ML-r²SCAN+rVV10, quasi-harmonic to first order predicts that rhombohedral BiBTe₂ (space group R3̄m) has a mean linear thermal expansion at 300 K by r2SCAN of 14.6 10⁻⁶/K. ML-r²SCAN+rVV10 gives Si₀.₄₉Al₀.₂₅P₀.₂₁B₀.₀₅O₁.₂₅₇N₀.₄₆₅ glass (remark: a learned potential made the glass) a density of 2.63 g/cm³. ML-r²SCAN+rVV10 on a learned potential's paths gives In interstitial migration in cubic In₃BSb₄ (space group P4̄3m) (ion charge: 3, path: the easiest) a migration barrier of 0.63 eV. ML-r²SCAN+rVV10 predicts that Pnma Ru4Si3(001) on P-3m1 Ge2Sb2Te5(0001) (remark: this method failed a lab check) has a work of separation of 1.40 J/m².